ML-r2SCAN+rVV10 predicts that amorphous silicon aluminum germanium oxide (Si₀.₇₄Al₀.₁₅Ge₀.₁₁O₁.₉₂₅) (remark: a learned potential made the glass) has a tensile modulus of 67 GPa.
ML-r2SCAN+U gives Nb₃CoO₉ (Pccn, no. 56) a heat of formation of -2.6 eV atom⁻¹.
ML-r2SCAN with HSE06's shift predicts that amorphous Y88Sc12 oxynitride with 12% N (remark: a learned potential made the glass; this method failed a lab check) has a predicted E_Tauc of 3.7 eV.
ML-r2SCAN with HSE06 band edges gives interstitial I in YAsO4 (I41/amd) (in the growth that favours it most) (remark: further charges may be stable) a midgap formation energy of 5.5 eV.